Surrogate-model predictions

surrogate r2SCAN+rVV10 gives Zr5Si3 (0001) (P63/mcm) on an AuZn (111) (Pm-3m) substrate an ideal work of separation (W_sep) of 3.68 J/m².